Learned estimates of DFT results for known or invented materials (not calculations)

[ML-r²SCAN with HSE06 band edges] chalcopyrite BeSnP2, gallium incorporated on the phosphorus sublattice (GaP), in the growth that favours it most (remark: further charges may be stable): formation energy for E_F in the middle of the band gap = 2.1 eV